Estimated by a model fitted to DFT

formula  functional  work of separation [J/m²]
Bi<sub>2</sub>O<sub>2</sub>Te(101)/MgTi<sub>2</sub>O<sub>5</sub>(001) junction  estimated r2SCAN+rVV10  0.6
ilmenite-type CaSnO<sub>3</sub>(01-12)/InN(11-20) junction  estimated r2SCAN+rVV10  2.3